Estimated by a model fitted to DFT

Crystal  Theory  Remark  Work of interfacial separation [J m-2]
Fd-3m TiW(111) [bcc (111)] on R-3m Sb2Te3(0001)  surrogate r²SCAN+rVV10  this method failed a lab check: work of separation  2.37
Pm-3m SmRh(100) on Pbam Bi2Al4O9(001)  surrogate r²SCAN+rVV10  this method failed a lab check: work of separation  2.75
film of tantalum(110) [Im-3m] on TbHg(100) [Pm-3m]  surrogate r²SCAN+rVV10  -  3.1
film of antimony trisulfide (100) [Pnma] on lanthanum rhodate (100) [Pnma]  surrogate r²SCAN+rVV10  -  1.05
film of Sr4P2O(001) [I4/mmm] on lanthanum oxide (0001) [P-3m1]  surrogate r²SCAN+rVV10  -  0.82
film of NiMnSb(100) [F-43m] on zinc diphosphide (001) [P4_32_12]  surrogate r²SCAN+rVV10  this method failed a lab check: work of separation  1.75
film of indium monotelluride (100) [Fm-3m] on titanium(0001) [P6_3/mmc]  surrogate r²SCAN+rVV10  -  2.26
Pnma PbBr2(001) on Fm-3m PbF2(111)  surrogate r²SCAN+rVV10  -  0.36